Surrogate-model predictions

crystal  method  remark  separation work [J/m2]
ZrS (001) [P4/nmm]/ZrTe2 (0001) [P-3m1] interface  ML-estimated r2SCAN+rVV10  -  0.6
Cmcm Zr3AlN(001) on Cmce Ga(100)  ML-estimated r2SCAN+rVV10  -  2.5
Fd-3m Ge(100) on I-4 ZnAl2Te4(100)  ML-estimated r2SCAN+rVV10  -  0.9
Nb5B6 (010) [Cmmm]/AlN (10-10) [P6_3mc] interface  ML-estimated r2SCAN+rVV10  this method failed a lab check: work of separation  2.9
CaMoO4 (001) [I4_1/a]/UO2F2 (0001) [R-3m] interface  ML-estimated r2SCAN+rVV10  -  0.3
ZrB2 (0001) [P6/mmm]/Mo (110) [Im-3m] interface  ML-estimated r2SCAN+rVV10  -  5.8
HfW2 (110) [Fd-3m]/Ti2AlC (0001) [P6_3/mmc] interface  ML-estimated r2SCAN+rVV10  -  4.4
Pm-3m TmTl(111) on Fm-3m PrH2(111)  ML-estimated r2SCAN+rVV10  -  1.4
CuAu3 (100) [Pm-3m]/SrO2 (001) [I4/mmm] interface  ML-estimated r2SCAN+rVV10  this method failed a lab check: work of separation  0.8
VH2 (111) [Fm-3m]/RbCaF3 (110) [Pm-3m] interface  ML-estimated r2SCAN+rVV10  this method failed a lab check: work of separation  0.7
CoPt (001) [P4/mmm]/HfW2 (100) [Fd-3m] interface  ML-estimated r2SCAN+rVV10  -  5.6
Cmcm ScGe(001) on Cmcm NiB(111)  ML-estimated r2SCAN+rVV10  -  2.4